# Surrogate-model predictions for materials that may not exist (not simulated directly)

formula & symmetry & system & functional & remark & result \\
\hline
NiIn$_{2}$ & C2/m, No. 12 & (2 0 -1) slab & ML-r²SCAN & - & work function 4.2 eV \\
NaB$_{5}$N$_{5}$(PF$_{6}$) & P1, No. 1 & - & ML-r2SCAN+rVV10 & - & energy of formation -2.1 eV/atom \\
fcc Ag(100) on orthorhombic CsPbBr$_{3}$(010) & - & - & ML-r2SCAN+rVV10 with HSE06 band edges & this method failed a lab check & electron barrier 0.5 eV \\
V$_{2}$IrN$_{2}$ & I4/mmm, No. 139 & (1 1 2) slab & ML-PBEsol & - & work function 4.5 eV \\
melt-quenched amorphous SiAlO$_{x}$N$_{y}$ (Si:Al = 60:40, O:N = 59:41) & - & - & ML-r2SCAN+rVV10 & a learned potential made the glass & Young's modulus 164 GPa \\
cubic CsBr(100)/cubic BaSnO$_{3}$(100) heterostructure & - & - & ML-r2SCAN+rVV10 with HSE06 band edges & - & valence offset (film less substrate) -0.1 eV \\
ordered Ba$_{0.5}$Sr$_{0.5}$SiO$_{3}$ & P4/mmm, No. 123 & (1 0 1) slab & ML-r2SCAN+U & - & surface energy 0.7 J/m2 \\
melt-quenched amorphous Ca$_{0.65}$Hf$_{0.35}$O$_{1.35}$ & - & - & ML-r²SCAN & a learned potential made the glass & static dielectric constant 15 \\
bilayer GaNH3F3 & - & - & ML-r2SCAN+rVV10 & this method failed a lab check & work of separation 0.54 J/m² \\
ZnP$_{2}$N$_{4}$ & I-4, No. 82 & - & ML-r²SCAN & - & shear modulus 108 GPa \\
melt-quenched amorphous SiAlO$_{x}$N$_{y}$ (Si:Al = 75:25, O:N = 31:69) & - & - & ML-r2SCAN+rVV10 & a learned potential made the glass & formation energy -1.7 eV/atom \\
amorphous Hf75Se18Zr7 oxide & - & - & ML-r2SCAN+rVV10 & a learned potential made the glass & Young's modulus 124 GPa \\
Y$_{3}$O$_{3}$TeCl & P4/nmm, No. 129 & - & ML-r2SCAN+rVV10 & - & shear modulus 41 GPa \\
melt-quenched amorphous Al$_{0.45}$Si$_{0.29}$La$_{0.26}$O$_{1.645}$ & - & - & an ML model of a learned potential & - & density 3.8 g/cm³ \\
Sc$_{3}$InS$_{6}$ & R3, No. 146 & Zr$_{Sc}$ & ML-r2SCAN with HSE06 band edges & further charges may be stable & transition level above valence band (+1/0) 2.3 eV \\
AsP3 & P-4m2 & (113) surface & ML-r2SCAN+rVV10 & - & surface energy 0.4 J/m2 \\
Ag$_{3}$SbSe$_{3}$ & R3c, No. 161 & - & ML-r²SCAN & - & mean electron mass 0.4 m_e \\
interface between crystalline HfMoC$_{2}$ and HfO$_{2}$ & - & - & ML-r²SCAN & a learned potential made the glass & unrelaxed work of separation 2.0 J/m² \\
Ni$_{2}$MgMn$_{3}$O$_{8}$ & P4$_{3}$32, No. 212 & - & ML-r2SCAN+U & - & mean electron mass 1.4 m_e \\
amorphous Al54Si46 oxynitride with 54% N & - & - & ML-r2SCAN with HSE06's shift & a learned potential made the glass; this method failed a lab check & predicted Tauc gap 4.8 eV \\
HgTeO$_{2}$(CO$_{3}$) & Pbcn, No. 60 & - & ML-r²SCAN & - & mean electron mass 1.0 m_e \\
interface of β-Al$_{0.75}$Ga$_{1.25}$O$_{3}$ with β-Al$_{0.25}$In$_{0.25}$Ga$_{1.5}$O$_{3}$, (010) orientation, at the in-plane lattice constant of β-Ga$_{2}$O$_{3}$ & - & - & an ML model of a dielectric-dependent hybrid + spin-orbit coupling & this method failed a lab check & electron barrier from the first layer into the second -0.8 eV \\
orthorhombic SrGd$_{2}$O$_{4}$(100)/hexagonal MoTe$_{2}$(0001) heterostructure & - & - & ML-r2SCAN+rVV10 with HSE06 band edges & 4f levels left out & valence offset (film less substrate) -0.2 eV \\
Cr2Ti2PbGeSiO13 & P3 & - & ML-r²SCAN & - & bulk modulus 142 GPa \\